Neural-network predictions (not calculations)

With ML-r2SCAN, we obtain for ZnRb2SiH6 in R-3m, #166 (at 300 K) a lattice thermal diffusivity of 0.8 mm²/s.